According to ML-r2SCAN, a Re2P contact to InAs(100) has an interfacial energy per unit area (γ_int) of 1.4 J/m2.

At the ML-r2SCAN level, a LaNi3 contact to InP(100) shows an interfacial energy per unit area (γ_int) of -1.5 J/m2.

At the ML-r2SCAN level, Yb on InGaAs2(110) shows an interfacial energy per unit area (γ_int) of -3.0 J/m2.

According to ML-r2SCAN, an YIr2 contact to CdTe(001) has an interfacial energy per unit area (γ_int) of 0.5 J/m2.

At the ML-r2SCAN level, Nb4N5 on InP(110) shows an interfacial energy per unit area (γ_int) of 1.6 J/m2.

At the ML-r2SCAN level, Ni3Sb on InGaAs2(001) shows an interfacial energy per unit area (γ_int) of 0.7 J/m2.

At the ML-r2SCAN level, a Cr contact to AlP(001) shows an interfacial energy per unit area (γ_int) of 1.5 J/m2.

According to ML-r2SCAN, a ScRh contact to AlAs(001) has an interfacial energy per unit area (γ_int) of 0.7 J/m2.

According to ML-r2SCAN, Nb3Os on GaN(0001) has an interfacial energy per unit area (γ_int) of 1.0 J/m2.

According to ML-r2SCAN, a Bi contact to BP(001) has an interfacial energy per unit area (γ_int) of 1.0 J/m2.

At the ML-r2SCAN level, Au5Sn on α-Ga2O3(11-20) shows an interfacial energy per unit area (γ_int) of 1.1 J/m2.

According to ML-r2SCAN, a ScZn contact to AlGaN2(10-10) has an interfacial energy per unit area (γ_int) of -1.1 J/m2.

At the ML-r2SCAN level, an YIn3 contact to β-Ga2O3(-201) shows an interfacial energy per unit area (γ_int) of -2.5 J/m2.

At the ML-r2SCAN level, a TiRh3 contact to AlN(0001) shows an interfacial energy per unit area (γ_int) of 2.0 J/m2.

At the ML-r2SCAN level, an YGa6 contact to ZnO(000-1) shows an interfacial energy per unit area (γ_int) of -1.2 J/m2.

According to ML-r2SCAN, a Ti5Si3 contact to BP(001) has an interfacial energy per unit area (γ_int) of 1.2 J/m2.

At the ML-r2SCAN level, a HfRh3 contact to Si(100), with N segregated at the interface shows an interfacial energy per unit area (γ_int) of -1.0 J/m2.

According to ML-r2SCAN, a PtTe2 contact to ZnO(000-1) has an interfacial energy per unit area (γ_int) of 1.1 J/m2.

According to ML-r2SCAN, a Nb3Ge contact to GaN(0001) has an interfacial energy per unit area (γ_int) of 0.8 J/m2.

At the ML-r2SCAN level, a ZrCr2 contact to Si(111) shows an interfacial energy per unit area (γ_int) of -0.4 J/m2.

According to ML-r2SCAN, a NbN contact to Si(100) has an interfacial energy per unit area (γ_int) of 0.6 J/m2.

At the ML-r2SCAN level, a LuSi contact to InP(100) shows an interfacial energy per unit area (γ_int) of -0.3 J/m2.

According to ML-r2SCAN, a Pb contact to O-terminated diamond(100) has an interfacial energy per unit area (γ_int) of -1.8 J/m2.

According to ML-r2SCAN, Ti2AlC on O-terminated diamond(110) has an interfacial energy per unit area (γ_int) of -5.4 J/m2.

According to ML-r2SCAN, a RhSi contact to O-terminated diamond(111) has an interfacial energy per unit area (γ_int) of -3.6 J/m2.

According to ML-r2SCAN, a Pt3Te4 contact to c-BN(110) has an interfacial energy per unit area (γ_int) of 3.4 J/m2.

According to ML-r2SCAN, NbCr2 on AlGaAs2(110) has an interfacial energy per unit area (γ_int) of 0.9 J/m2.

At the ML-r2SCAN level, a Rh2Ge contact to AlGaAs2(001) shows an interfacial energy per unit area (γ_int) of 0.7 J/m2.

At the ML-r2SCAN level, a Cd contact to ZnO(10-10) shows an interfacial energy per unit area (γ_int) of 0.7 J/m2.

According to ML-r2SCAN, a Zr2Rh contact to InAlAs2(001) has an interfacial energy per unit area (γ_int) of -0.3 J/m2.

According to ML-r2SCAN, MoPt2Si3 on BP(001) has an interfacial energy per unit area (γ_int) of 0.9 J/m2.

According to ML-r2SCAN, a CuS2 contact to H-terminated diamond(100) has an interfacial energy per unit area (γ_int) of 0.6 J/m2.